Properties predicted by machine learning for real and hypothetical materials

| Crystal | Theory | φBn [eV] |
|---|---|---|
| In(101) bonded to SrO(110) | ML-r2SCAN+rVV10 with HSE06 band edges | 1.22 |